compound	theory	W_ad (unrelaxed) [J m-2]
Ir(111)/MoSe2 monolayer junction	ML-r2SCAN+rVV10	1.2
Tl(0001)/antimonene monolayer junction	ML-r2SCAN+rVV10	0.5
Re(10-10)/ZrS2 monolayer junction	ML-r2SCAN+rVV10	2.7
HfTe2/GeSe monolayer junction	ML-r2SCAN+rVV10	0.3
monolayer α-In2Se3 (octahedral In down) on Ga(010)	ML-r2SCAN+rVV10	1.8
Ni(111)/arsenene monolayer junction	ML-r2SCAN+rVV10	1.7
VTe2/GaSe monolayer junction	ML-r2SCAN+rVV10	0.3
Ta2Se/BiOCl monolayer junction	ML-r2SCAN+rVV10	0.3